{"formula": "ZrO2 covered by largely disordered Al, with 7 O/nm² at the interface", "xc": "ML-DFT (r2SCAN)", "remark": "a learned potential made the glass; this method failed a lab check", "WF_eff [eV]": 3.5}